ML-DFT-HSE06 predicts that CsHgSbSe3 (space group Cmc2_1) has an estimated band gap of 1.52 eV. ML-DFT-HSE06 gives W at the Nb position (W_Nb) in monoclinic SrNb2O6 (remark: further charges may be stable) a transition level above valence band (+1/0) of 3.96 eV. ML-DFT-r2SCAN gives Ca5PtGa2 (space group I4/mcm) a plasma frequency of 2.37 eV. ML-r²SCAN with HSE06 band edges gives a TiZn2 contact to ZnTe (110) (remark: this method failed a lab check) an electron barrier of 1.07 eV. ML-r²SCAN+rVV10 gives GaTe monolayer/TaN (110) a unrelaxed work of separation of 1.56 J/m². ML-r²SCAN+rVV10 predicts that an InGaSb2 (100) [P-4m2] [zincblende (110)]/SrO (100) [Fm-3m] stack (remark: this method failed a lab check) has a work of separation of 0.43 J/m². ML-r²SCAN+rVV10 predicts that Hf3Zr3Nb9In3Te6Mo8 (space group P3m1) has a formation energy of -0.35 eV/atom. ML-DFT-r2SCAN predicts that Rb2O2H2SeBr4 (space group Cmc2_1) has a static dielectric constant of 10.9. ML-DFT-r2SCAN predicts that BiSrS2Br (space group C2/m) (at T = 300 K) has an isotopically pure lattice thermal conductivity of 1.00 W/(m K). ML-DFT-r2SCAN gives Rb3Sr2Ca2Bi3F20 (space group I4_1/amd) a shear modulus of 28.4 GPa. ML-DFT-r2SCAN gives a dilute Mn dopant in A15 W a heat of solution from its element of 0.48 eV. ML-DFT-r2SCAN predicts that C14 Laves phase TaFe2 has a plasma frequency of 2.82 eV. ML-r²SCAN+rVV10 with HSE06 band edges gives a SrAs (10-10) [P-62m]/GaN (110) [F-43m] junction a valence offset (film less substrate) of 1.76 eV. ML-r²SCAN+rVV10 predicts that NbHOS (space group R3m) has a mean electron effective mass of 0.95 m_e. ML-DFT-r2SCAN predicts that Pt3Cu2Zn (space group P4/mmm) has an estimated band gap of 0.00 eV. ML-DFT-r2SCAN predicts that Y3Rh4As4 (space group Pmmm) has a plasma frequency of 2.66 eV. ML-DFT-r2SCAN gives the (001) surface plane of KZn4H5(BH4)4 (space group P4/nmm) a surface energy of 0.06 J/m2. ML-HSE06 on a learned potential's paths gives diffusion of interstitial Ba in BaCaLaBiO6 (space group P-1) (ion charge: 2, path: the easiest) a migration barrier of 0.56 eV. ML-DD-RSH-CAM predicts that Mg at the La position (Mg_La) in La4Zr3O12 (space group P-1) (remark: further charges may be stable) has a transition level above valence band (0/-1) of 2.09 eV. ML-DFT-r2SCAN gives RuN4Ga (space group C2/m) a formation energy of 0.15 eV/atom. ML-DFT-r2SCAN gives the (10-2) surface plane of Na3InO3 (space group P2_1/c) an ionization energy of 3.95 eV. ML-r²SCAN+rVV10 gives CsRb2BAs2 (space group C2/c) a hole mass of 1.69 m_e. ML-DFT-r2SCAN predicts that the (0001) surface plane of CuAuBi (space group P-3m1) has a work function of 4.11 eV. ML-r²SCAN+rVV10 predicts that the (11-23) surface plane of BiTe2P7F24 (space group R3m) has an ionization energy of 6.56 eV.